Estimated by a model fitted to DFT

film of hexagonal C(0001) on hexagonal Co(10-10) / estimated r²SCAN+rVV10 / work of separation W_sep 0.45 J/m2
film of antifluorite Ir2P(110) on cubic Si(100) / estimated r²SCAN+rVV10 (remark: this method failed a lab check: work of separation) / work of separation W_sep 3.76 J/m2